Estimated by a model fitted to DFT

the ThOS(001)/SrS2(001) interface was studied in surrogate r2SCAN+rVV10, where its interface separation energy equals 0.51 J m-2. the Sr2Nb2O7(010)/GdScO3(100) interface was studied in surrogate r2SCAN+rVV10, where its interface separation energy equals 1.31 J m-2. the PdTe(0001)/BaNiO3(10-10) interface was studied in surrogate r2SCAN+rVV10 (remark: this method failed a lab check: work of separation), where its interface separation energy equals 0.85 J m-2. the fcc Co(111)/Ti2O3(0001) interface was studied in surrogate r2SCAN+rVV10, where its interface separation energy equals 2.51 J m-2. the NdAlO3(11-20)/MgSe2(110) interface was studied in surrogate r2SCAN+rVV10, where its interface separation energy equals 0.9 J m-2. Within surrogate r2SCAN+rVV10, the β-W(111)/TaNi2(110) interface is found to have an interface separation energy of 5.23 J m-2. Within surrogate r2SCAN+rVV10, the V2C(010)/BaMg2Sb2(10-11) interface (remark: this method failed a lab check: work of separation) is found to have an interface separation energy of 1.74 J m-2. Within surrogate r2SCAN+rVV10, the Ir(100)/SrS(100) interface (remark: this method failed a lab check: work of separation) is found to have an interface separation energy of 1.56 J m-2. Within surrogate r2SCAN+rVV10, the Na(111)/V3Sn(111) interface is found to have an interface separation energy of 1.14 J m-2. Within surrogate r2SCAN+rVV10, the AgScSe2(10-14)/MgSe(100) interface is found to have an interface separation energy of 0.67 J m-2. a film of Ba(110) on YF3(111) (β-YF3 structure) was studied in surrogate r2SCAN+rVV10 (remark: this method failed a lab check: a work of adhesion's change between two substrates), where its work of interfacial separation per unit area equals 0.75 J m-2. the Y2C(10-14)/Cu2SnTe3(010) interface was studied in surrogate r2SCAN+rVV10, where its interface separation energy equals 2 J m-2.